Machine-learning estimates for known or invented materials

At the ML-r2SCAN level, the (010) Be<sub>2</sub>Mg<sub>4</sub>CaCu<sub>2</sub>N<sub>6</sub> surface in Cm shows an ionization potential of 3.87 eV.
At the ML-r2SCAN level, a (10-11)-oriented surface of icosahedral boron arsenide (B<sub>6</sub>As) shows an ionization potential of 5.99 eV.
At the ML-r2SCAN level, the (-112) surface of Zr3SnO8 in P-1 shows an ionization potential of 6.93 eV.
At the ML-r2SCAN level, the (110) In<sub>2</sub>CdO<sub>4</sub> surface in I-4 shows an ionization potential of 6.32 eV.